Surrogate-model predictions

## SiC (P6_3mc), diffusion of the In_C-V_C complex, 4H, +1 charge state
surrogate r2SCAN results
migration barrier: 5.74 eV